the lanthanum magnesium cobalt germanide La$_2$MgCo$_4$Ge$_3$ (P$\bar{4}$m2, no. 115) was studied in ML-r2SCAN, where its elastic constant (C13) equals 67 GPa. the sodium magnesium bismuth phosphide Na$_9$Mg$_3$Bi$_2$P (P$\bar{3}$m1, no. 164) was studied in ML-r2SCAN, where its elastic constant (C13) equals 7 GPa. RhY2O6 (C2/m) was studied in ML-r2SCAN, where its elastic constant (C13) equals 99 GPa. Within ML-r2SCAN+rVV10, the strontium scandium antimonide SrScSb$_2$ (R$\bar{3}$m, no. 166) is found to have an elastic constant (C13) of 39 GPa. Within ML-r2SCAN, the lanthanum yttrium molybdenum nitride La$_3$YMo$_4$N$_{12}$ (P$\bar{1}$, no. 2) is found to have an elastic constant (C13) of 82 GPa. Within ML-r2SCAN+rVV10, C$_{20}$H$_8$F$_{12}$N$_2$O$_8$Ir$_2$ (P$\bar{1}$, no. 2) is found to have an elastic constant (C13) of 11 GPa. Ge1 Hf3 Pd4 (R$\bar{3}$m, no. 166) was studied in ML-r2SCAN, where its elastic constant (C13) equals 123 GPa. the Sc-Ir-Sn compound Sc$_2$Ir$_2$Sn (Cmmm, no. 65) was studied in ML-r2SCAN, where its elastic constant (C13) equals 100 GPa. the copper calcium nickel oxide CuCa$_5$Ni$_2$O$_8$ (P4/mmm, no. 123) was studied in ML-r2SCAN+U, where its elastic constant (C13) equals 72 GPa. C1 Mo2 Na1 Si2 Y1 (Cm, no. 8) was studied in ML-r2SCAN, where its elastic constant (C13) equals 54 GPa. Within ML-r2SCAN+U, SrCuNi(PO4)2 (P-1) is found to have an elastic constant (C13) of 63 GPa. Within ML-r2SCAN+U, Ni3SnO5 (P-1) is found to have an elastic constant (C13) of 126 GPa. the Ca-Pd-Cu-Al compound Ca$_2$Pd$_3$Cu$_4$Al (P$\bar{4}$m2, no. 115) was studied in ML-r2SCAN, where its elastic constant (C13) equals 85 GPa. the platinum zinc antimonide Pt$_{15}$Zn$_4$Sb (P4/mmm, no. 123) was studied in ML-r2SCAN, where its elastic constant (C13) equals 192 GPa. the scandium indium selenide ScInSe (Pnma, no. 62) was studied in ML-r2SCAN, where its elastic constant (C13) equals 35 GPa. Cd2 Cu1 Ni2 Sn1 Ti2 (P$\bar{4}$m2, no. 115) was studied in ML-r2SCAN, where its elastic constant (C13) equals 120 GPa. Within ML-r2SCAN, ScTaO4 (Pnc2) is found to have an elastic constant (C13) of 126 GPa. Within ML-r2SCAN+rVV10, the potassium sodium calcium antimonide K$_2$NaCa$_3$Sb$_3$ (C2, no. 5) is found to have an elastic constant (C13) of 13 GPa. Within ML-r2SCAN, the Nb-Pt-Ag compound NbPtAg (P6$_3$/mmc, no. 194) is found to have an elastic constant (C13) of 108 GPa. Within ML-r2SCAN, Ca14 N10 Ra3 Sn6 U2 (I4/mmm, no. 139) is found to have an elastic constant (C13) of 27 GPa. Within ML-r2SCAN, ScAgInAl (Pmmm) is found to have an elastic constant (C13) of 62 GPa. Within ML-r2SCAN, As1 Cu2 O7 V1 (Cm, no. 8) is found to have an elastic constant (C13) of 51 GPa. Br2 O12 Pt1 Ru2 Sr6 (P$\bar{3}$m1, no. 164) was studied in ML-r2SCAN, where its elastic constant (C13) equals 30 GPa. Within ML-r2SCAN, the cobalt manganese aluminum selenide CoMnAlSe$_4$ (Imma, no. 74) is found to have an elastic constant (C13) of 61 GPa.